Surrogate-model predictions

Crystal; System; Functional; Remark; Result
corundum (Al2O3); P on Al's site next to Ti on Al's site; ML-estimated HSE06; shallow levels aren't counted; location of ε(-2/-3) above the valence band edge 6.78 eV
ferroelectric orthorhombic HfO2; nearest-neighbor pair of a Na interstitial and the O vacancy; estimated HSE06; shallow levels aren't counted; transition level above valence band (0/-1) 5.02 eV
monoclinic Ga2O3; single Zr atom replacing Ga paired with a single I atom replacing O at nearest-neighbour distance; surrogate HSE06; shallow levels aren't counted; transition level for +4/+3 relative to the VBM 0.33 eV